crystal & space group & method & resistivity times mean free path along best axis [×10⁻¹⁶ Ω m²] \\
\hline
tetragonal La2Zn5Sn3 & P-4m2, #115 & ML-r²SCAN & 26.2 \\
tetragonal PdNaNi2 & P4/mmm, #123 & ML-r²SCAN & 9.1 \\
Y3Zr4V4Ag9O11 & C2/m & ML-r²SCAN & 24.7 \\
monoclinic RhPt4Ga & C2/m, #12 & ML-r²SCAN & 7.6 \\